Surrogate-model predictions

{"formula": "ZnWO4(010) on a BaSe(100) substrate", "xc": "ML-r2SCAN+rVV10", "work of separation (WoS) [J m-2]": 0.9}
{"formula": "I4/mcm Pt3Ge(112) on F-43m BP(110)", "xc": "ML-r2SCAN+rVV10", "remark": "this method failed a lab check: work of separation", "work of separation (WoS) [J m-2]": 2.8}
{"formula": "AlP(110) on a LiZnP(110) substrate", "xc": "ML-r2SCAN+rVV10", "work of separation (WoS) [J m-2]": 1.8}
{"formula": "Pd3Sn(100) on a CsPbCl3(100) substrate", "xc": "ML-r2SCAN+rVV10", "remark": "this method failed a lab check: work of separation", "work of separation (WoS) [J m-2]": 1}
{"formula": "Sb2Se3(100) on a CuScO2(11-20) substrate", "xc": "ML-r2SCAN+rVV10", "work of separation (WoS) [J m-2]": 0.4}
{"formula": "Re(0001) on a SrTl(100) substrate", "xc": "ML-r2SCAN+rVV10", "work of separation (WoS) [J m-2]": 2.3}
{"formula": "ZrMo2(110) on an YScO3(100) substrate", "xc": "ML-r2SCAN+rVV10", "remark": "this method failed a lab check: work of separation", "work of separation (WoS) [J m-2]": 2.4}
{"formula": "BaZnOS(010) on a BaZnF4(010) substrate", "xc": "ML-r2SCAN+rVV10", "work of separation (WoS) [J m-2]": 0.4}
{"formula": "Y(0001)/Ta-terminated TaN(0001) (ε-TaN structure) stack", "xc": "ML-r2SCAN+rVV10", "remark": "this method has passed no lab check, and failed one on pairs that react", "interfacial cleavage energy [J m-2]": 4.1}
{"formula": "Cu2MgSiSe4(010) on a BaO2(110) substrate", "xc": "ML-r2SCAN+rVV10", "work of separation (WoS) [J m-2]": 0.4}
{"formula": "ZrRh3(100) on a MgBr2(0001) substrate", "xc": "ML-r2SCAN+rVV10", "remark": "this method failed a lab check: work of separation", "work of separation (WoS) [J m-2]": 0.5}
{"formula": "hexagonal NbN(10-11) on a FeNi(101) substrate", "xc": "ML-r2SCAN+rVV10", "work of separation (WoS) [J m-2]": 3.7}
{"formula": "rhombohedral GeTe(11-20) on a GdGaO3(001) substrate", "xc": "ML-r2SCAN+rVV10", "work of separation (WoS) [J m-2]": 0.6}
{"formula": "DyH2(111) on a Zr2InN(0001) substrate", "xc": "ML-r2SCAN+rVV10", "work of separation (WoS) [J m-2]": 2.3}
{"formula": "Sr2Ru3O10(100) on a BaTiSi3O9(0001) substrate", "xc": "ML-r2SCAN+rVV10", "remark": "this method failed a lab check: work of separation", "work of separation (WoS) [J m-2]": 0.9}
{"formula": "P42/mnm CrO2(101) on R-3m LiPb(01-12)", "xc": "ML-r2SCAN+rVV10", "work of separation (WoS) [J m-2]": 2}
{"formula": "Ti2O(10-10) on a WC(10-10) substrate", "xc": "ML-r2SCAN+rVV10", "work of separation (WoS) [J m-2]": 6}
{"formula": "Im-3m Cs(110) on P63/mmc Ti3SiC2(0001)", "xc": "ML-r2SCAN+rVV10", "work of separation (WoS) [J m-2]": 1.1}
{"formula": "YSi(111) on an In2Si2O7(010) substrate", "xc": "ML-r2SCAN+rVV10", "remark": "this method failed a lab check: work of separation", "work of separation (WoS) [J m-2]": 2.1}
{"formula": "P6/mmm LaZn5(10-10) on P4/mmm Ba2Nb5O9(001)", "xc": "ML-r2SCAN+rVV10", "work of separation (WoS) [J m-2]": 1.9}
{"formula": "AgMg(110)/WB(110) (α-MoB type) stack", "xc": "ML-r2SCAN+rVV10", "remark": "this method has passed no lab check, and failed one on pairs that react", "interfacial cleavage energy [J m-2]": 2.4}
{"formula": "Fd-3m Bi2Ir2O7(110) on R-3m Sr3P2O8(01-12)", "xc": "ML-r2SCAN+rVV10", "remark": "this method failed a lab check: work of separation", "work of separation (WoS) [J m-2]": 1.3}
{"formula": "TiAl(101) on a Ba2TiSi2O8(100) substrate", "xc": "ML-r2SCAN+rVV10", "remark": "this method failed a lab check: work of separation", "work of separation (WoS) [J m-2]": 1.3}
{"formula": "YB6(111) on a TaN(10-10) (P-62m) substrate", "xc": "ML-r2SCAN+rVV10", "work of separation (WoS) [J m-2]": 3.6}
{"formula": "Pm-3m LaPd3(110) on I4/mcm Ta2B(001)", "xc": "ML-r2SCAN+rVV10", "work of separation (WoS) [J m-2]": 4}
{"formula": "bcc W(110) on a PtSn2(111) substrate", "xc": "ML-r2SCAN+rVV10", "work of separation (WoS) [J m-2]": 2.5}
{"formula": "Mo2B(001) on a Hf3Te2(001) substrate", "xc": "ML-r2SCAN+rVV10", "work of separation (WoS) [J m-2]": 1.6}
{"formula": "HoTl(111) on a TaB2(0001) substrate", "xc": "ML-r2SCAN+rVV10", "work of separation (WoS) [J m-2]": 3.5}
{"formula": "V3S(110) on a LuIr2(111) substrate", "xc": "ML-r2SCAN+rVV10", "work of separation (WoS) [J m-2]": 4.1}